Provenance: each value below was estimated by a machine-learned model emulating the named method, and none was calculated or measured. Some random noise has been added.

With exchange and correlation described by ML-DFT (r2SCAN), the interface segregation energy (referenced to the dopant inside the semiconductor, negative if the best interface site attracts it) for substitutional P on the Ge site at the Ge (110) face beneath a layer of HfSi$_2$ (remark: an idealized interface) is -1.5 eV.
The ML-DFT (r2SCAN) solute segregation energy (energy with the dopant at its preferred interface site less that with it in the semiconductor) for a single Ge atom replacing Si at the plane of contact between Er$_2$Pt (relaxed from COD 1524412) and Si (100) (remark: an idealized interface) is -0.1 eV.
Evaluating the interfacial dopant segregation energy for a single Ru interstitial at the plane of contact between NiP and Si (110) (remark: an idealized interface) with ML-DFT (r2SCAN) gives -1.8 eV.
With exchange and correlation described by ML-DFT (r2SCAN), the dopant segregation energy for Mg on a host lattice site at the buried interface of Cu$_2$As-covered Si (100) (remark: an idealized interface) is about -1.7 eV.
For the N-on-Si substitution in the interfacial region of Mo$_2$C/SiGe (100) (remark: an idealized interface), the segregation energy expected from ML-DFT (r2SCAN) is about -3.6 eV.
The ML-DFT (r2SCAN) prediction for the interface segregation energy (lowest-energy interface site minus semiconductor bulk site) of one Ru atom in an interstitial position at the Si (111) face beneath a layer of Pd$_2$Ge (remark: an idealized interface) is -1.7 eV.
Property: best-site segregation energy (interface minus semiconductor interior); system: a substitutional Al atom placed at the NiGe-on-Si (110) interface (remark: an idealized interface); ML-DFT (r2SCAN) value: -1.5 eV.
When the amorphous Sc$_{0.9}$Hf$_{0.1}$O$_{1.55}$/Si (100) interface with Ti at an interstitial site (remark: an idealized interface; a learned potential made the glass) is treated with ML-DFT (r2SCAN), the dopant segregation energy (best interface site relative to the semiconductor interior, negative if the interface is preferred) is about -1.5 eV.
In this work, the solute segregation energy (energy with the dopant at its preferred interface site less that with it in the semiconductor) for an interface between amorphous Tb$_2$O$_3$ and Si (100) containing a single Al interstitial (remark: an idealized interface; a learned potential made the glass) at the ML-DFT (r2SCAN) level is about -4.4 eV.
Evaluating the interfacial dopant segregation energy for Ta at an interstitial site at the boundary between Si (100) and a film of BaSi$_6$ (remark: an idealized interface) with ML-DFT (r2SCAN) gives about -1.22 eV.
For the PdGe (MnP type)/Ge (111) interface with a single Zn interstitial (remark: an idealized interface), we find the ML-DFT (r2SCAN) best-site segregation energy (interface minus semiconductor interior) to be -2.68 eV.
With ML-DFT (r2SCAN), the segregation energy (minimum dopant energy over interface sites minus its energy within the semiconductor) for substitutional N at the boundary between SiGe (110) and a film of HfSi (FeB type) (remark: an idealized interface) is -3.17 eV.
Modelling one Ga atom in place of a host Si atom at the interface between NbPt$_2$ (relaxed from COD 1523673) and Si (110) (remark: an idealized interface) with ML-DFT (r2SCAN), one finds that the segregation energy (dopant energy at the best interface site minus that inside the semiconductor) is about -0.8 eV.
The ML-DFT (r2SCAN) value of the interfacial segregation energy (energy at the preferred interface site, taking the semiconductor interior as zero) for the Pd_i defect located at the Ge (110)/LaRh$_2$ boundary (remark: an idealized interface) is -1.4 eV.
The ML-DFT (r2SCAN) number for the segregation energy (negative when the best interface site is more stable than a site inside the semiconductor) of an interstitial Hf atom at the interface of Si (110) with an overlayer of Nb$_3$Pt (remark: an idealized interface) is -2.4 eV.
At the ML-DFT (r2SCAN) level, the energy of segregation (dopant at the optimal interface site minus dopant in the semiconductor) for N on the Si sublattice at an interface site in the Au$_3$Zn/Si (111) stack (remark: an idealized interface) is -1.54 eV.
ML-DFT (r2SCAN) dopant segregation energy for an interface between Sr and Si (110) containing the Ni interstitial (remark: an idealized interface): -1.3 eV.
ML-DFT (r2SCAN) | In occupying one Si site at an interface site in the AuCu$_3$/Si (100) stack (remark: an idealized interface) | interfacial segregation energy | about -1.44 eV
